| Formula | Space group | Functional | Remark | Estimated VBM–CBM gap [eV] |
|---|---|---|---|---|
| AgSbSe | Pnma | ML-DD-RSH-CAM with spin-orbit coupling | - | 0.54 |
| C10H8P4Te3S | P21 | ML-HSE06 | - | 1.90 |
| C12H12BeAs4O4 | C2/c | ML-HSE06 | - | 3.62 |
| CrCu3O6 | R3 | ML-DD-r²SCANH with spin-orbit coupling | - | 0.89 |
| Cs4Rb2Zn3Si3S12 | I-42m | ML-HSE06 | - | 4.03 |
| AsGe6Ru8Sb | C2/m | ML-HSE06 | - | 0.00 |
| O11Pa4Rb2 | C2/m | ML-HSE06 | - | 4.51 |
| Cd4SnTe16Zn10 | Pma2 | ML-HSE06 | - | 1.24 |
| H17C16NO5 | F-43m | ML-HSE06 | - | 4.29 |
| CuSc2TeO6 | Cm | ML-HSE06 | - | 2.14 |
| HfLa2Au4 | C2/m | ML-HSE06 | - | 0.00 |
| Mn3O12ScTi4 | Im-3 | ML-HSE06 | - | 0.39 |
| TeO3 | Pnma | ML-HSE06+D3 | - | 2.95 |
| B4Cl2H2O2Se4 | C2/c | ML-HSE06 | - | 2.79 |
| Pt2SnSr2 | Immm | ML-HSE06 | - | 0.00 |
| La4AsBrCl3O6 | P2/c | ML-HSE06 | - | 2.92 |
| Ag2Cr3NbS8 | P-1 | ML-HSE06 | - | 0.67 |
| BeGeN2 | P41212 | ML-HSE06 | - | 4.83 |
| FeS5W2 | Cmcm | ML-HSE06 | - | 0.51 |
| Al3Fe3N2Pt2 | Pmmm | ML-HSE06 | - | 0.00 |
| Be23N22Si5 | Pmm2 | ML-DD-RSH-CAM | - | 5.06 |
| Se4Sm2V | P-3m1 | ML-HSE06 | 4f levels left out | 1.93 |
| Ca2ClO4P | Pbcm | ML-HSE06 | - | 6.94 |
| Ca3Ta6HgO13 | Pm | ML-HSE06 | - | 0.92 |
| CaNb6O16 | Pm | ML-HSE06 | - | 3.62 |
| Br4Cs2Pd | P4/mmm | ML-HSE06 | - | 2.85 |
| BaMo2O2(P2O7)2 | P21/c | ML-HSE06 | - | 3.23 |
| FK2O3Sb | Pnma | ML-HSE06 | - | 4.11 |
| C9H11N3O2 | P-1 | ML-HSE06 | - | 3.67 |
| N20Nb2Re4Zn11 | P-3m1 | ML-HSE06 | - | 1.88 |
| Ho3Sb9IrRu7 | Cmme | ML-HSE06 | 4f levels left out | 0.00 |
| BrLu | P-6m2 | ML-HSE06 | - | 0.00 |